{"compound": "Al3Sc(111)/C(0001) (graphite type)", "method": "ML-r2SCAN+rVV10", "remark": "this method failed a lab check", "work of interfacial separation per unit area [J/m^2]": 0.37}
{"compound": "CaMg30AlO32", "space_group": "P4/mmm", "system": "(113) surface", "method": "ML-r2SCAN meta-GGA", "workfunction [eV]": 2.63}
{"compound": "Ce3N10Nb2Y5", "space_group": "P213", "method": "ML-r2SCAN meta-GGA", "B0 [GPa]": 167}
{"compound": "C12H32Br2NiO4S6", "space_group": "P-1", "method": "ML-r2SCAN+rVV10", "average electron effective mass [m₀]": 20.6}
{"compound": "Al28As32Be7Ga3InSe7", "space_group": "P-1", "method": "ML-r2SCAN meta-GGA", "B0 [GPa]": 73}
{"compound": "Nb3As4", "space_group": "P63/m", "system": "(12-30) surface", "method": "ML-RPBE", "H adsorption energy (RPBE) [eV]": -0.27}
{"compound": "MgTe2Zn", "space_group": "I-42d", "method": "ML-r2SCAN meta-GGA", "r2SCAN electronic dielectric constant": 6.16}
{"compound": "Co4O12ScY2Zn2", "space_group": "Pna21", "method": "ML-r2SCAN+U", "shear modulus [GPa]": 70}
{"compound": "MgTe0.1875Se0.8125/InSb0.1875As0.8125 heterojunction, strained to InAs (001)", "method": "ML-HSE06+SOC", "remark": "this method failed a lab check", "valence band discontinuity ΔEv (positive if higher in MgSe0.8125Te0.1875) [eV]": -1.49}
{"compound": "foordite (Nb2O6Sn)", "system": "In-on-Sn substitution", "method": "ML-DD-RSH-CAM", "remark": "further charges may be stable", "acceptor ionization energy (0/-) [eV]": 1.53}
{"compound": "As8Be16C10Ge15P24Si7", "space_group": "P21/m", "method": "ML-r2SCAN meta-GGA", "B0 [GPa]": 112}
{"compound": "As3Cd2PSi2", "space_group": "C2", "system": "Pd-on-Si substitution", "method": "ML-HSE06 hybrid DFT", "remark": "further charges may be stable", "donor level (+/0) above Ev [eV]": 0.27}
{"compound": "a-SiO2/a-HfO2 interface with Ge–Sc oxide interlayer (cation ratio 50:50)", "method": "ML-r2SCAN meta-GGA", "remark": "a learned potential made the glass; this method failed a lab check; the HfO2 is largely crystalline", "Vth change [V]": -0.090}
{"compound": "O4SrY2", "space_group": "Fd-3m", "system": "temperature: 300 K", "method": "ML-r2SCAN meta-GGA", "isotopically pure κph [W m⁻¹ K⁻¹]": 13.3}
{"compound": "La2Ru2Y3", "space_group": "C2/c", "method": "ML-r2SCAN meta-GGA", "B0 [GPa]": 52}
{"compound": "1L-Bi2Te3/RhTe2 interface", "method": "ML-r2SCAN+rVV10", "work of separation without relaxation [J/m^2]": 0.32}